ML-r²SCAN predicts that Zr3RhPt2In2Al (space group Amm2) has a θ_Debye of 313 K.
ML-r²SCAN+rVV10 predicts that La₃SbTe₂ (space group P3̄m1) has a θ_Debye of 221 K.
ML-r²SCAN gives Fe₄Sc₂Hf₂Ge₄AsC (space group Pmmn) a θ_Debye of 399 K.
ML-r²SCAN gives Bi₂Co₄Ga₄Sc (space group Pmmn) a θ_Debye of 293 K.
ML-r²SCAN gives ScAgCaSe₃ (space group P2₁/m) a θ_Debye of 250 K.
ML-r²SCAN predicts that Al₄Sc₃Y₂La (space group C222) has a θ_Debye of 352 K.
ML-r²SCAN predicts that RaH₂ (space group P6₃/mmc) has a θ_Debye of 215 K.
ML-r²SCAN+rVV10 predicts that Ni₆La₁₂Ca₇As₁₂N₈ (space group I4/mmm) has a θ_Debye of 338 K.
ML-r²SCAN gives Cd₆ON₂F₃ (space group C2/m) a θ_Debye of 255 K.
ML-r²SCAN+rVV10 gives Sr2Rh2Si (space group R-3m) a θ_Debye of 201 K.
ML-r²SCAN+rVV10 predicts that V₂Cs₄S₇ (space group C2/m) has a θ_Debye of 155 K.
ML-r²SCAN predicts that Be₄Ni₅Si₄ (space group P4̄3m) has a θ_Debye of 593 K.